# Neural-network predictions for known or invented materials (not calculations)

Fe2Ti8O19 in C2/m, No. 12
functional: ML-r2SCAN+U
electron effective mass m*: 8 m_0